Estimates, from a fitted model

# ML-estimated characteristic Debye temperature [K]; ML-estimated Young modulus [GPa]; ML-estimated enthalpy of formation ΔH_f [eV per atom]
KBaF3 = 280 49.2 -3.7
Ga0.847In0.363As2 = 270 80 -0.27
Ti2InAs = 330 138 -0.70
Ba0.97Ni0.03Ru2As2 = 270 109 -0.71
Fe0.71Mn0.29 = 440 202 -0.01
EuBi2Pt (space group Pnma) = 150 62 -0.74
Gd2Pt2S7 = 270 90 -1.3
NbSi0.75Sn0.25Se2 = 280 103 -0.8
Ta2.23Ti5.77O0.02 = 210 74 -0.02
TaCu14Ge2B2 = 330 160 -0.03
Ni0.045N0.005HfS3 = 260 66 -1.5
La2Ni2Sn = 220 72 -0.54
Bi0.38PtPb1.62 = 150 70 -0.27
Hf4Al2O = 310 214 -1.1
Ba0.9Eu0.1Ir2 = 150 96 -0.25
CaAuSi3 = 380 117 -0.36
Al4Cr20Te = 490 214 -0.05
HoInPb2 = 150 54 -0.43
MgTiGeRh = 350 156 -0.67
Li0.27K0.03NbS2 = 310 91 -1.3
LaSi12Os4 = 490 268 -0.43
Sn5Co2 = 300 139 -0.11
B3GaMg = 660 202 -0.17
NbPd2Sn (space group Fm-3m) = 170 98 -0.47